Machine-learning estimates, not calculations

ML-predicted r2SCAN+rVV10 gives Cu3Au(111) on ruthenium dioxide (110) (rutile type) (remark: this method has passed no lab check, and failed one on pairs that react) a W_sep of 1.7 J/m2.
ML-predicted r2SCAN+rVV10 predicts that a zirconium dodecaboride (110) [Fm-3m]/LaNi2(110) [Fd-3m] stack has a W_sep of 4.41 J/m2.
ML-predicted r2SCAN+rVV10 gives an Ag3Sn(001) [Pmmn]/tin diselenide (0001) [P-3m1] stack (remark: this method failed a lab check: work of separation) a W_sep of 0.52 J/m2.
ML-predicted r2SCAN+rVV10 gives a titanium disilicide (010) [Fddd]/BaMg2Bi2(0001) [P-3m1] stack (remark: this method failed a lab check: work of separation) a W_sep of 1.57 J/m2.
ML-predicted r2SCAN+rVV10 gives a tantalum diboride (10-11) [P6/mmm]/palladium(100) [Fm-3m] stack a W_sep of 3.88 J/m2.
ML-predicted r2SCAN+rVV10 predicts that a lanthanum gallate (100) [Pnma]/potassium chloride (110) [Fm-3m] stack has a W_sep of 0.52 J/m2.
ML-predicted r2SCAN+rVV10 gives a tantalum nitride (10-10) [P-6m2]/PrHg(111) [Pm-3m] stack a W_sep of 2.01 J/m2.
ML-predicted r2SCAN+rVV10 predicts that a rubidium azide (100) [I4/mcm]/Li2PdO2(001) [Immm] stack has a W_sep of 0.53 J/m2.